Properties predicted by machine learning for materials that may not exist (not simulated directly):

ML-r2SCAN+rVV10 gives the (010) facet of BiGeSe$_4$ in P2/c a VBM depth below vacuum of 5.63 eV. ML-r2SCANh predicts that Li$_2$Zn$_4$W$_4$PbO$_{16}$F$_6$ in C2/m has a total (electronic + ionic) dielectric constant of 16.6.